Neither calculated nor measured, every value below is a machine-learned model's estimate of what the named method would find. Some random noise has been added.

Within the ML-estimated r2SCAN approximation, the best-site segregation energy (interface minus semiconductor interior) for an interstitial Zn atom at the Sc/SiGe(110) interface (remark: an idealized interface) takes the value -2.9 eV.
For the pair binding energy (neutral defects, positive if bound) of the (Se_C + P_C) complex in diamond (carbon), ML-estimated HSE06 yields 0.15 eV.
The value we adopt for the ML-estimated HSE06 binding energy (positive if they attract) (between neutral defects) of the (Mn_Ge + Sr_Ge) complex in α-Ge is 1.7 eV.
With the ML-estimated HSE06 functional, the binding energy Eb (neutral defects, isolated defects minus complex) for a pair made of a substitutional Cu atom and interstitial H in diamond-cubic germanium (Fd-3m, No. 227) works out to 1.3 eV.
Using ML-estimated HSE06, we find that the total complex binding energy (summed formation energies of the neutral constituents minus that of the neutral cluster) for a vacant site bordered by one Be and two Ge in substitutional positions in silicon-I is 2.4 eV.
For the relaxed separation work of a layer of Mo(110) on a substrate of La2SiO5(-101) with B at a dose of 6.2e14 cm^-2 sandwiched between them (remark: not checked against measurements), ML-estimated r2SCAN yields 0.8 J m⁻².
With exchange and correlation described by ML-estimated HSE06, the total association energy (energy released when the vacancy and all dopants come together, all species neutral) for a single BeAlV defect in diamond cubic Si (Fd-3m) is 3.1 eV.
Question: For a defect pair of a B interstitial defect and Sn substituting for Si in beta-silicon nitride, what is the binding energy of the complex (neutral defects, positive if bound) in ML-estimated HSE06? Answer: about 1.24 eV.
The relaxed work of separation obtained with ML-estimated r2SCAN for Ti(0001) in contact with HfC(001) across an interface containing 2.8 atoms/nm² of H (remark: not checked against measurements) is 2.75 J m⁻².
For the BiAlV complex in α-germanium (remark: all defects neutral), the ML-estimated HSE06 total cluster binding energy is 2.3 eV.
Evaluating the dopant segregation energy (best interface site relative to the semiconductor interior, negative if the interface is preferred) for Rh2Si (Co2Si type) on Si(110) with the Sb-on-Si substitution at the interface (remark: an idealized interface) with ML-estimated r2SCAN gives -0.9 eV.
The ML-estimated r2SCAN prediction for the interfacial segregation energy (energy at the preferred interface site, taking the semiconductor interior as zero) of Ga on the Si sublattice at the junction of Ag (fcc) and SiGe(100) (remark: an idealized interface) is -0.7 eV.
Result for the Ag(001)/ZnO(10-10) junction incorporating Cl impurities at 3.0e14 cm⁻² (remark: not checked against measurements), ML-estimated r2SCAN level, relaxed work of separation: 0.3 J m⁻².
For Ag on Si's site next to Cd on Si's site in zinc-blende SiGe (F-43m, an ordered alloy), we find the ML-estimated HSE06 E<sub>b</sub> (positive = bound) for neutral pair from neutral constituents to be 0.51 eV.
Here the relaxed separation energy per unit area for Bi(0001)/NiSi(111) with Mg impurities at 8.8e14 cm⁻² between film and substrate (remark: not checked against measurements) is given by ML-estimated r2SCAN as 0.8 J m⁻².
